compound & space group & theory & electron work function [eV] \\
\hline
Ti$_{4}$NbN$_{4}$(310) & No. 87 & ML-r2SCAN meta-GGA & 2.97 \\
EuPtN(110) & No. 129 & ML-r2SCAN meta-GGA & 3.43 \\